These calculated values have been blurred a little, so none is exact

- wurtzite GaN, Be at a Ga site next to Mn substituting for Ga: approximate HSE06 binding energy in the neutral charge state 0.88 eV
- wurtzite AlN [P63mc], Ti_Al substitutional defect adjacent to Li occupying one Al site: approximate HSE06 transition level above valence band (+1/0) 0.3 eV
- monoclinic HfO2, substitutional Sc on the Hf sublattice next to Ta replacing a Hf atom: approximate HSE06 transition level for 0/-1 relative to the VBM 4.99 eV
- θ-Al2O3, N on the O site next to a H atom at an interstitial site: approximate HSE06 energy lowering upon pairing, N_O(-1) + H_i(+1) → N_O–H_i(0) 1.86 eV
- monoclinic ZrO2, Ga_Zr-Ti_Zr complex: approximate HSE06 (remark: the host may rearrange around Ga_Zr–Ti_Zr(+1); the host may rearrange around Ga_Zr(+1)) fixed-charge binding energy (q = +1) 0.52 eV
- zinc-blende GaAs, selenium on the arsenic site beside beryllium replacing a gallium atom: approximate HSE06 binding energy when E_F lies at the valence band's top 0.41 eV
- 4H-SiC, vanadium hopping between interstitial positions, q = +2, unpaired electrons: 3: approximate DFT (r2SCAN) migration energy in the (0 0 1) plane 3.38 eV
- diamond cubic Si, C at an interstitial site as a nearest neighbour of Sb at a site normally held by Si: approximate HSE06 binding energy in the neutral charge state 0.63 eV